Machine-learning estimates, not calculations

| crystal | functional | work of separation W_sep [J/m2] |
|---|---|---|
| TiW (100) [bcc (100)] deposited on MoP2 (010) | ML-estimated r2SCAN+rVV10 | 4.48 |
| YGe3 (010) deposited on MnSb (10-10) | ML-estimated r2SCAN+rVV10 | 1.78 |